Q: What does ML-GGA-PBEsol give for triclinic ordered Zr0.9375Ti0.0625O2 in P1, #1?
A: The estimated VBM–CBM gap is 3.06 eV.

Q: What does ML-r²SCAN give for largely disordered magnesium in contact with amorphous alumina (remark: a learned potential made the glass; this method failed a lab check)?
A: The eWF is 3.30 eV.

Task: estimate the ML-r2SCAN+rVV10 result for PdV7Te16 in I-4.
Answer: estimated VBM–CBM gap 0.00 eV

Q: What does ML-r²SCAN give for cubic Sr3V4Si16N28 in P-43m, #215?
A: The estimated VBM–CBM gap is 0.06 eV.

Q: What does ML-r²SCAN give for orthorhombic ZrZnSb2 in Amm2, #38?
A: The E_f is -0.42 eV per atom.

Q: What does ML-GGA-PBEsol give for rhombohedral Hf2In2PdAu2 in R-3m, #166?
A: The shear modulus of elasticity is 39.6 GPa.

Q: What does ML-r²SCAN give for largely disordered NbHf in contact with amorphous hafnium silicate, with 2 interfacial O atoms per nm² (remark: a learned potential made the glass; this method failed a lab check)?
A: The eWF is 3.92 eV.

Q: What does ML-r²SCAN give for MnSiO4 in F-43m?
A: The effective mass of electrons is 4.2 m_e.

Q: What does ML-r²SCAN give for the (010) face of monoclinic LiMoO2(PO4) in P21/c, #14 (from the bulk band edges)?
A: The VBM depth below vacuum is 8.17 eV.

Task: estimate the ML-r²SCAN result for a (11-28)-oriented hexagonal Y2BiSe surface in P63/mmc, #194.
Answer: surface energy per unit area 0.79 J m⁻²

Task: estimate the ML-r2SCAN+rVV10 result for P63/mmc Co(0001) on P4/mmm CuAu(101) (remark: this method failed a lab check).
Answer: interface separation energy 3.34 J m⁻²

Task: estimate the ML-r2SCAN+rVV10 result for Tb6GaTe3As2 in R3m.
Answer: plasma energy 2.79 eV

Task: estimate the ML-HSE result for orthorhombic KCeZnSe3 in Cmcm, #63.
Answer: estimated VBM–CBM gap 3.08 eV

Task: estimate the ML-r²SCAN result for rhombohedral CdGa4P4Te in R3m, #160.
Answer: optical dielectric constant calculated with r2SCAN 9.8

Task: estimate the ML-r²SCAN result for cubic Y4IrN3 in Pm-3m, #221.
Answer: plasma energy 2.76 eV

Q: What does ML-r2SCAN and r2SCAN+rVV10 give for monoclinic AlSi6Ge2Bi7O28 in C2/c, #15?
A: The static dielectric constant is 21.4.